We used a machine-learned model to estimate what the named method would give for every value below; these are not calculations or measurements. Some random noise has been added.

Property: binding energy (drop in energy from two distant neutral defects to one neutral pair); system: Mg occupying one Ti site as a nearest neighbour of an interstitial Ta atom in rutile TiO2; estimated HSE06 value: 5.6 eV.
For a vacancy on the Hf sublattice immediately neighbouring Na occupying one Hf site in HfO2 (Pca21) (remark: all defects neutral), the binding energy expected from estimated HSE06 is 0.2 eV.
Checked the estimated HSE06 pair binding energy for a pair of adjacent defects in monolayer MoS2 comprising one Ag atom in place of a host Mo atom and the Zr-on-Mo substitution (remark: all defects neutral) and got 1.0 eV.
When HfSiO4 (I41/amd) containing one Cl atom in place of a host O atom and a single Hf vacancy as nearest neighbours is treated with estimated HSE06, the binding energy (separated minus paired, all defects neutral) is 8.0 eV.
